These calculated values have been blurred a little, so none is exact

crystal, case, method, transition level for +1/0 relative to the VBM [eV]
wurtzite GaN, "extra, interstitial nitrogen atom", approximate HSE06, 2.45